Formula; Space group; Functional; Young modulus [GPa]
Ba2AcZrMg6; C2/m; ML-r2SCAN+U; 34